Crystal & Symmetry & Method & C13 [GPa] \\
\hline
tetragonal Th₆ZrFe₂Pd₄Rh₂ & I4/mmm & ML-r2SCAN & 88 \\
Mg2AgCo & Pmmm & ML-r2SCAN & 45 \\
tetragonal Ba₃ZrPo₅ & I4/mcm & ML-r2SCAN+rVV10 & 18 \\
tetragonal LaRh₂SbP & P4/nmm & ML-r2SCAN & 111 \\
hexagonal ZrNbB₄ & P6/mmm & ML-r2SCAN & 145 \\
tetragonal Mg₂In₂Bi₅ & P4/mmm & ML-r2SCAN+rVV10 & 37 \\
hexagonal CoB₂ & P6₃/mmc & ML-r2SCAN & 164 \\
SiTeS & P21/c & ML-r2SCAN+rVV10 & 8 \\
triclinic Y₂Mn₄Fe₂GeB₂ & P1 & ML-r2SCAN & 54 \\
tetragonal SrZn₁₂Cu₄Au₁₄ & P4/mmm & ML-r2SCAN & 110 \\
trigonal CaRuIn & P3m1 & ML-r2SCAN & 33 \\
orthorhombic Na₁₈MgPd₂F₂₄ & P2₁2₁2 & ML-r2SCAN & 30 \\